Estimates, from a fitted model

For each compound: ML-estimated static dielectric constant; ML-estimated melting point [kelvins]
Ca<sub>0.71</sub>Sr<sub>0.29</sub>MnO<sub>3</sub>, 36, 1886
Ca2.3Sr0.7V2O8, 11, 1760
CaH<sub>2</sub>O<sub>5</sub>S, 7.2, 907
CrRb<sub>3</sub>S<sub>6</sub>Se<sub>3</sub>Yb<sub>4</sub>, 11, 1455
LaO<sub>10</sub>Y<sub>5</sub>Zn, 15, 2213
C<sub>2</sub>La<sub>2</sub>MgO<sub>8</sub>, 12, 1583
Pbcn O<sub>8</sub>SnZr<sub>3</sub>, 21, 2309
AgBiMoO<sub>8</sub>Te, 26, 1053
Ti<sub>0.25</sub>Zr<sub>0.25</sub>Hf<sub>0.25</sub>Sn<sub>0.225</sub>Ir<sub>0.025</sub>O<sub>2</sub>, 29, 1973
I41/amd HfN2Zn, 36, 2044
CuNb<sub>2</sub>O<sub>8</sub>Zr, 29, 1751
AgBr<sub>8</sub>I<sub>3</sub>Pb<sub>2</sub>Sr<sub>3</sub>, 15, 793
BaCl<sub>2</sub>H<sub>2</sub>O, 8.0, 713
R-3 Ba<sub>2</sub>HoS<sub>6</sub>Sb, 25, 1491
Pd<sub>0.9</sub>Pt<sub>0.1</sub>S<sub>2</sub>, 16, 1049
OSb, 26, 1057
La<sub>3</sub>O<sub>7</sub>P, 15, 2206
Fe2C9S12, 5.4, 609
Sr(OH)Br·4H<sub>2</sub>O, 7.1, 652
Be<sub>0.95</sub>Ba<sub>0.05</sub>O, 7.7, 2034
Ba<sub>3</sub>NdO<sub>12</sub>P<sub>3</sub>, 11, 1751
In<sub>0.48</sub>Sn<sub>0.52</sub>S, 27, 956
Fe<sub>2</sub>Mo<sub>2.8</sub>W<sub>0.2</sub>O<sub>8</sub>, 16, 1553
B<sub>0.85</sub>S<sub>0.15</sub>, 7.2, 2416
CuHfO<sub>3</sub>, 16, 2068
ZnSe6S13, 7.7, 473
Ca2LaSbO6, 18, 2283
Ag<sub>10</sub>Bi<sub>3</sub>F<sub>19</sub>, 13, 760
AgKMoO<sub>4</sub>, 7.7, 985
MgO<sub>2</sub>Sr, 12, 2241
MgSe0.13O0.87, 11, 2419
Cu<sub>0.9</sub>Ag<sub>0.1</sub>CoF<sub>4</sub>, 6.1, 1082